single-layer MoSSe (S side down) in contact with TaN(100) / ML-r2SCAN+rVV10 / rigid work of separation: 1.75 J m-2
monolayer GaS on Ir(100) / ML-r2SCAN+rVV10 / rigid work of separation: 1.44 J m-2
single-layer ZrSe$_{3}$ in contact with VTe$_{2}$ / ML-r2SCAN+rVV10 / rigid work of separation: 0.30 J m-2
single-layer ZrSe$_{3}$ in contact with ZrSiSe / ML-r2SCAN+rVV10 / rigid work of separation: 0.34 J m-2
monolayer WS2 on Cr(100) / ML-r2SCAN+rVV10 / rigid work of separation: 2.28 J m-2
single-layer α-In$_{2}$Se$_{3}$ (octahedral In down) in contact with Zn(10$\bar{1}$0) / ML-r2SCAN+rVV10 / rigid work of separation: 0.52 J m-2
monolayer ZrS3 on Cu(110) / ML-r2SCAN+rVV10 / rigid work of separation: 1.98 J m-2
single-layer arsenene in contact with TiSe$_{2}$ / ML-r2SCAN+rVV10 / rigid work of separation: 0.27 J m-2
single-layer Bi$_{2}$Se$_{3}$ in contact with Zn(10$\bar{1}$0) / ML-r2SCAN+rVV10 / rigid work of separation: 0.42 J m-2
single-layer α-In$_{2}$Se$_{3}$ (tetrahedral In down) in contact with NbSe$_{2}$ / ML-r2SCAN+rVV10 / rigid work of separation: 0.24 J m-2
single-layer antimonene in contact with Mg(10$\bar{1}$0) / ML-r2SCAN+rVV10 / rigid work of separation: 0.63 J m-2
single-layer SnO in contact with Ta$_{2}$Se / ML-r2SCAN+rVV10 / rigid work of separation: 0.23 J m-2